{"compound": "ordered Hf0.75Ti0.25O2", "space_group": "I-42m, #121", "system": "point defect Ta(Hf)", "method": "ML-HSE06", "remark": "further charges may be stable", "trap level Et − Ev (1+/0) [eV]": 4.15}
{"compound": "Cu2P2O7", "space_group": "C2/c", "system": "Si on P's site", "method": "ML-DD-RSH-CAM", "remark": "further charges may be stable", "trap level Et − Ev (1+/0) [eV]": 1.48}
{"compound": "ZnPt3O6", "space_group": "Cmmm", "system": "F on O's site", "method": "ML-r2SCAN with HSE06 band edges", "remark": "further charges may be stable", "trap level Et − Ev (1+/0) [eV]": 0.70}
{"compound": "Sc7BN8", "space_group": "Cm, #8", "system": "point defect V(N)", "method": "ML-HSE06", "remark": "further charges may be stable", "trap level Et − Ev (1+/0) [eV]": 1.45}
{"compound": "CsCu2NbSe4", "space_group": "Ama2, #40", "system": "point defect Mg(Cu)", "method": "ML-r2SCAN+rVV10 with HSE06 band edges", "remark": "further charges may be stable", "trap level Et − Ev (1+/0) [eV]": 1.51}
{"compound": "K2LiInAs2", "space_group": "Cmce, #64", "system": "point defect Y(Li)", "method": "ML-r2SCAN+rVV10 with HSE06 band edges", "remark": "further charges may be stable", "trap level Et − Ev (1+/0) [eV]": 1.41}
{"compound": "Al4C3", "space_group": "R-3m, #166", "system": "point defect Ta(C)", "method": "ML-HSE06", "remark": "further charges may be stable", "trap level Et − Ev (1+/0) [eV]": 1.69}
{"compound": "Be2Ga2SnO7", "space_group": "Cmc21", "system": "Al on Be's site", "method": "ML-r2SCAN with HSE06 band edges", "remark": "further charges may be stable", "trap level Et − Ev (1+/0) [eV]": 4.28}
{"compound": "ZnCr2O4", "space_group": "Fd-3m, #227", "system": "point defect Li(i)", "method": "ML-HSE06", "remark": "further charges may be stable", "trap level Et − Ev (1+/0) [eV]": 4.05}
{"compound": "Al27As26N", "space_group": "P1, #1", "system": "point defect Si(Al)", "method": "ML-r2SCAN with HSE06 band edges", "remark": "further charges may be stable", "trap level Et − Ev (1+/0) [eV]": 1.85}
{"compound": "K3Ag3As2", "space_group": "R-3m, #166", "system": "point defect Sr(Ag)", "method": "ML-HSE06", "remark": "further charges may be stable", "trap level Et − Ev (1+/0) [eV]": 1.50}
{"compound": "YBi3O6", "space_group": "Ia-3, #206", "system": "point defect V(Y)", "method": "ML-HSE06", "remark": "further charges may be stable", "trap level Et − Ev (1+/0) [eV]": 0.62}
{"compound": "Ba2SrAs4", "space_group": "Fdd2, #43", "system": "point defect O(As)", "method": "ML-HSE06", "remark": "further charges may be stable", "trap level Et − Ev (1+/0) [eV]": 0.49}
{"compound": "V2O5", "space_group": "Cc, #9", "system": "point defect F(O)", "method": "ML-HSE06", "remark": "further charges may be stable", "trap level Et − Ev (1+/0) [eV]": 2.29}
{"compound": "PdGeO4", "space_group": "C2/m, #12", "system": "point defect Li(i)", "method": "ML-DD-RSH-CAM", "remark": "further charges may be stable", "trap level Et − Ev (1+/0) [eV]": 3.22}
{"compound": "CsPt2Se3", "space_group": "R-3m, #166", "system": "point defect Cs(Se)", "method": "ML-r2SCAN+rVV10 with HSE06 band edges", "remark": "further charges may be stable", "trap level Et − Ev (1+/0) [eV]": 0.70}
{"compound": "ordered Rb0.5Li1.5S", "space_group": "C2/m, #12", "system": "point defect Rb(i)", "method": "ML-HSE06", "remark": "further charges may be stable", "trap level Et − Ev (1+/0) [eV]": 3.99}
{"compound": "Ca3TeO6", "space_group": "R-3, #148", "system": "point defect Ca(i)", "method": "ML-DD-RSH-CAM", "remark": "further charges may be stable", "trap level Et − Ev (1+/0) [eV]": 5.53}
{"compound": "MgIn2Te4", "space_group": "P4/nbm, #125", "system": "point defect In(i)", "method": "ML-HSE06", "remark": "further charges may be stable", "trap level Et − Ev (1+/0) [eV]": 1.68}
{"compound": "Mg6InN5", "space_group": "P63/mcm", "system": "interstitial N", "method": "ML-r2SCAN with HSE06 band edges", "remark": "further charges may be stable", "trap level Et − Ev (1+/0) [eV]": 1.55}
{"compound": "DyHfFeCoAs2", "space_group": "I-4, #82", "system": "point defect Co(As)", "method": "ML-r2SCAN with HSE06 band edges", "remark": "further charges may be stable; 4f levels left out", "trap level Et − Ev (1+/0) [eV]": 0.42}
{"compound": "Ti3GeO8", "space_group": "C222, #21", "system": "vanadium at the titanium position", "method": "ML-HSE06", "remark": "further charges may be stable", "trap level Et − Ev (1+/0) [eV]": 1.95}
{"compound": "TiO2", "space_group": "P4_2/mnm, #136", "system": "point defect Nb(Ti)", "method": "ML-r2SCAN with HSE06 band edges", "remark": "further charges may be stable", "trap level Et − Ev (1+/0) [eV]": 3.12}
{"compound": "Sr(OH)Br", "space_group": "Pnma", "system": "Br vacancy", "method": "ML-r2SCAN+rVV10 with HSE06 band edges", "remark": "further charges may be stable", "trap level Et − Ev (1+/0) [eV]": 4.65}